Estimated by a model fitted to DFT

## monoclinic HfO2, C_Hf-Nb_Hf pair
surrogate HSE06 results
remark: shallow levels aren't counted
depth of the -1/-2 level below the CBM: 1.35 eV

## zinc-blende GaAs (F-43m), F atom occupying an As site paired with substitutional Ga on the As sublattice
ML-estimated HSE06 results
remark: shallow levels aren't counted
transition level below conduction band (+1/0): 1.11 eV